Output of a DFT surrogate for real and hypothetical materials.

ML-r2SCAN+rVV10 with HSE06 band edges predicts that YF$_3$(010) with a CoAl(110) overlayer has an electron Schottky barrier of 3.68 eV.
ML-HSE06 gives amorphous Si70Al30 oxynitride with 7% N (remark: a learned potential made the glass) an estimated bandgap with tail states of 5.25 eV.
ML-r2SCAN with HSE06's shift gives amorphous Zr48Ta41Hf11 oxide (remark: a learned potential made the glass; this method failed a lab check) an estimated Tauc optical gap of 4.83 eV.
ML-r2SCAN+rVV10 predicts that Hg3BeS4 (space group Pmn21) has an estimated band gap of 0.79 eV.
ML-r²SCAN predicts that Mg$_4$Ga$_5$Ir$_4$Rh$_2$Au$_6$ (space group P2/m) has an estimated band gap of 0.00 eV.
ML-HSE06 + SOC gives an InAlP (25% In)/Zn$_{0.25}$Cd$_{0.75}$S$_{0.8125}$Se$_{0.1875}$ heterostructure, strained to GaAs (110) (remark: this method failed a lab check) a ΔE$_c$ (Zn$_{0.25}$Cd$_{0.75}$S$_{0.8125}$Se$_{0.1875}$ relative to In$_{0.25}$Al$_{0.75}$P) of -0.58 eV.
ML-HSE06 gives Ag$_2$Mo$_2$O$_5$(TeO$_3$)$_2$ (space group R3) a heat of formation of -1.25 eV atom⁻¹.
ML-HSE06 + SOC gives an In$_{0.0625}$Al$_{0.625}$Ga$_{0.3125}$As/GaAs heterostructure, strained to GaAs (110) (remark: this method failed a lab check) a ΔE$_c$ (GaAs relative to In$_{0.0625}$Al$_{0.625}$Ga$_{0.3125}$As) of -0.26 eV.
ML-HSE06 gives Sr$_3$Sc$_2$O$_5$F$_2$ (100) (space group I4/mmm) (from the bulk band edges) an E$_{vac}$ − E$_{VBM}$ of 4.89 eV.
ML-r²SCAN predicts that RbLi4NbO5 (space group P-1) (remark: without LO-TO splitting) has a highest optical phonon frequency at Γ of 796 cm-1.
ML-r²SCAN predicts that Ca$_2$Bi$_2$Te$_5$ (space group P$\bar{3}$m1) has a heat of formation of -0.97 eV atom⁻¹.
ML-HSE06 on a learned potential's paths gives O hopping between interstitial positions in SiO$_2$ (space group P4$_2$/mnm) (path: the easiest) a migration energy barrier of 0.44 eV.